{"formula": "In₀.₉₃₇₅Ga₀.₀₆₂₅As₀.₉₃₇₅Sb₀.₀₆₂₅/In₀.₂₅Al₀.₇₅Sb heterojunction, (001) orientation, at the in-plane lattice constant of InP", "xc": "ML-HSE06 with spin–orbit coupling", "remark": "this method failed a lab check", "hole barrier from the first layer into the second [eV]": -0.43}